Crystal; Symmetry; System; Theory; Remark; Result
KLiZnGeAs₄; I4̄, No. 82; K-on-Li antisite defect (K_Li), in the growth limit that most favours this defect; ML-r2SCAN with HSE06 band edges; further charges may be stable; energy of defect formation with the Fermi level at the gap centre 1.25 eV
amorphous Sb23Ge77; -; -; an ML model of a learned potential; -; mass per unit volume 5.17 g/cm^3
Zn₂Pd₂Sb; P4/mbm, No. 127; neutral vacancy on the Zn sublattice (V_Zn), zinc-rich environment; ML-r²SCAN; -; E_f 0.61 eV
amorphous Al28Se31Te41; -; -; an ML model of a learned potential; -; mass per unit volume 4.55 g/cm^3